Values estimated by a neural network for known or invented materials (not first-principles results)

rhombohedral KErS₂ (10-14)/cubic CdS (100) stack, fit 2 | ML-r2SCAN+rVV10 with HSE06 band edges (remark: 4f levels left out) | VBO (KErS₂ relative to CdS) -0.16 eV
Mg₀.₅₆₂₅Hg₀.₄₃₇₅S/AlP₀.₇₅As₀.₂₅ heterojunction on a (001) GaAs substrate | ML-HSE06 + SOC (remark: this method failed a lab check) | CBO (AlAs₀.₂₅P₀.₇₅ relative to Hg₀.₄₃₇₅Mg₀.₅₆₂₅S) 0.49 eV
non-crystalline La₂O₃-HfO₂-Al₂O₃-SiO₂ (27.7 mol% La₂O₃, 22.7 mol% SiO₂ and 14.2 mol% Al₂O₃, balance HfO₂) | ML-r²SCAN (remark: a learned potential made the glass) | total dielectric constant (electronic + ionic) 16.6
MgAl₂GeN₄ (I-42m) | ML-r²SCAN | isotopically pure average lattice thermal conductivity at 300 K (r2SCAN, BTE) 105 W/m·K
Ce₂Sn₂O₇ (Fd-3m), T = 300 K | ML-r²SCAN | κ_L (isotopically pure) 5.0 W/m·K
tetragonal NbRu (101) on top of cubic Ca (111) | ML-r2SCAN+rVV10 (remark: this method failed a lab check) | work of separation W_sep 2.33 J m-2
I41md TaAs(001) on R-3 BaSnF6(10-10) | ML-r2SCAN+rVV10 with HSE06 band edges (remark: this method failed a lab check) | n-type barrier height 0.81 eV
ScGeSbO6 (P2/c), (010) surface, from the bulk band edges | ML-r²SCAN | valence band maximum below the vacuum level 8.12 eV
Ba₂BiInSe₅ (Cmc2₁), F substitutional on Se | ML-HSE06 (remark: further charges may be stable) | (0/-) acceptor level above the valence band 1.65 eV
non-crystalline Si₀.₅₆Y₀.₄₄O₀.₉₃N₀.₅₇ | ML-r2SCAN with HSE06's shift (remark: a learned potential made the glass; this method failed a lab check) | estimated Tauc gap energy E_T 4.55 eV
Ag3NbTe2S2 (Cmm2), S vacancy | ML-r2SCAN+rVV10 with HSE06 band edges (remark: further charges may be stable) | (0/-) acceptor level above the valence band 1.69 eV
KRbHfS₃ (C2/m) | ML-r2SCAN+rVV10 | formation enthalpy -1.74 eV per atom